Surrogate-model predictions

| Crystal | Symmetry | System | Theory | Remark | Result |
|---|---|---|---|---|---|
| wurtzite GaN | P6$_{3}$mc | vacancy–Lu complex (V$_{\mathrm{Ga}}$–Lu$_{\mathrm{Ga}}$) | ML-predicted hybrid DFT (HSE06) | shallow levels aren't counted | (-3/-2) thermodynamic transition level above the valence band edge 2.21 eV |
| monoclinic ZrO$_{2}$ | P2$_{1}$/c | Ti–Nb complex (Ti$_{\mathrm{Zr}}$–Nb$_{\mathrm{Zr}}$) | estimated hybrid DFT (HSE06) | shallow levels aren't counted | (-1/0) thermodynamic transition level above the valence band edge 4 eV |
| hexagonal La2O3 | P-3m1 | C on La's site next to interstitial vanadium (V, which isn't a vacancy) | estimated hybrid DFT (HSE06) | - | pair binding energy (C$_{\mathrm{La}}^{•}$ + vanadium$_{\mathrm{i}}^{•••}$ → (C$_{\mathrm{La}}$-vanadium$_{\mathrm{i}}$)$^{••••}$, positive = bound) 1.52 eV |
| α-Al$_{2}$O$_{3}$ | R-3c | Fe–C complex (Fe$_{\mathrm{Al}}$–C$_{\mathrm{Al}}$) | ML-estimated hybrid DFT (HSE06) | shallow levels aren't counted | (0/+1) thermodynamic transition level below the conduction band edge 4.61 eV |